Estimated by a model fitted to DFT

| Formula | Symmetry | Case | Method | Remark | -2/-3 level below the conduction band minimum [eV] |
|---|---|---|---|---|---|
| α-Al2O3 | R-3c | Mn_Al-N_O pair | ML-predicted HSE06 | shallow levels aren't counted | 0.02 |